Formula  Space group  System  Theory  Result
ScAsO4  No. 14  calculated at 300 K  ML-DFT (r2SCAN)  isotopically pure lattice thermal conductivity 6.9 W/(m K)
Cu2TiO5  No. 2  calculated at 300 K  ML-DFT (r2SCAN)  isotopically pure lattice thermal conductivity 9.1 W/(m K)
Cu2CdSiSe4  P-1  at 300 K  ML-DFT (r2SCAN)  isotopically pure lattice thermal conductivity 2.02 W/(m K)
KTl3Sn4S6  No. 129  -  ML-r2SCAN+rVV10  mean lattice thermal conductivity with one isotope of each element at 300 K by the Boltzmann equation in r2SCAN 0.57 W/(m K)
SrGeF  No. 166  calculated at 300 K  ML-DFT (r2SCAN)  isotopically pure lattice thermal conductivity 5.9 W/(m K)
Rb2MoSe2S  No. 12  temperature: 300  ML-r2SCAN+rVV10  mean lattice thermal conductivity with one isotope of each element at 300 K by the Boltzmann equation in r2SCAN 0.57 W/(m K)
ordered Zn0.75Cd0.25Te  No. 4  temperature: 300  ML-r2SCAN+rVV10  mean lattice thermal conductivity with one isotope of each element at 300 K by the Boltzmann equation in r2SCAN 6.6 W/(m K)
BeMnGa4Se8  No. 5  calculated at 300 K  ML-r2SCAN+rVV10  isotopically pure lattice thermal conductivity 7.7 W/(m K)
BaNd2NiO5  No. 71  calculated at 300 K  ML-r2SCAN+U+rVV10  isotopically pure lattice thermal conductivity 2.57 W/(m K)
Cr2Ti2O7  Pc  at 300 K  ML-r2SCAN+U+rVV10  isotopically pure lattice thermal conductivity 9.9 W/(m K)
BeZnIn2Sb2Te2  No. 160  calculated at 300 K  ML-r2SCAN+rVV10  isotopically pure lattice thermal conductivity 8.6 W/(m K)
In2GeF2  R-3m  temperature: 300  ML-r2SCAN+D4  mean lattice thermal conductivity with one isotope of each element at 300 K by the Boltzmann equation in r2SCAN 2.46 W/(m K)
Mg2InCuTeS3  P1  -  ML-r2SCAN+rVV10  mean lattice thermal conductivity with one isotope of each element at 300 K by the Boltzmann equation in r2SCAN 5.4 W/(m K)
Cs(N3)2  Fddd  -  ML-DFT (r2SCAN)  mean lattice thermal conductivity with one isotope of each element at 300 K by the Boltzmann equation in r2SCAN 0.67 W/(m K)
Sr7Bi16HgO48  No. 162  -  ML-r2SCAN+rVV10  mean lattice thermal conductivity with one isotope of each element at 300 K by the Boltzmann equation in r2SCAN 3.18 W/(m K)
Ba5Sn2O9  No. 139  -  ML-DFT (r2SCAN)  mean lattice thermal conductivity with one isotope of each element at 300 K by the Boltzmann equation in r2SCAN 3.8 W/(m K)